Surrogate-model predictions for known or invented materials (not simulated directly)

Ag2RuF6 (P4/mnc) was studied in ML-hybrid DFT (HSE06), where its predicted band gap equals 2.47 eV. The (021) surface of Hf3Nb3ZnSn14 (Cmcm) was studied in ML-DFT (r2SCAN), where its vacuum work function equals 4.34 eV. Within an ML model of a dielectric-dependent hybrid+SOC, LaGaO3/K0.5Ag0.5Nb0.75Sb0.25O3, pseudomorphic on SrTiO3(001) (remark: this method failed a lab check) is found to have a ΔEv (LaGaO3 relative to K0.5Ag0.5Nb0.75Sb0.25O3) of -0.33 eV. The (211) facet of AgTlI2 (I4/mcm) was studied in ML-DFT (r2SCAN), where its valence band maximum below the vacuum level equals 5.66 eV. the Yb3Ge5/ZnS(110) contact was studied in ML-DFT (r2SCAN), where its interfacial energy γ equals -0.47 J/m². Within ML-DFT (r2SCAN), Mg21Al2O24 (C2/m) (at a temperature of 300 K) is found to have a phonon thermal conductivity of the isotopically pure crystal of 24.3 W/m-K. The (11-1) facet of C9H13N3O (P-1) was studied in ML-r2SCAN+rVV10, where its surface formation energy equals 0.14 J/m². Ag vacancy in CaAgDyS3 (P21/m) was studied in ML-hybrid DFT (HSE06) (remark: further charges may be stable; 4f levels left out), where its ε(-/0) − Ev equals 0.06 eV. Within ML-DFT (r2SCAN), Zr5Pd4Au (P4/mmm) is found to have a bulk elastic modulus of 147 GPa. the NiAl(110)/BeO(11−20) (wurtzite type) interface was studied in ML-r2SCAN+rVV10 with HSE06 band edges, where its Schottky barrier height for electrons equals 4.97 eV. Within ML-r2SCAN+rVV10, the cubic SrCl2(110)/rhombohedral NaHoS2(10-14) interface (remark: this method failed a lab check) is found to have a work of separation of 0.55 J/m². Within ML-r2SCAN and HSE06, SrCu3O4 (Cmmm) is found to have a static relative permittivity of 9.8. Within ML-r2SCAN+rVV10 with HSE06 band edges, the Ce(001)/Sn-terminated CaSnO3(010) (orthorhombic perovskite type) interface is found to have a Schottky barrier height for electrons of 0.25 eV. Within ML-DFT (r2SCAN), RhZnAl4 (I41/amd) is found to have a Drude plasma frequency of 6.57 eV. tetragonal TlSe(110) on top of orthorhombic OsP2(010) was studied in ML-r2SCAN+rVV10 with HSE06 band edges, where its ΔEv (TlSe relative to OsP2) equals 0.76 eV. Ba2SnTe (Cmcm) was studied in ML-r2SCAN+rVV10, where its predicted band gap equals 0.00 eV.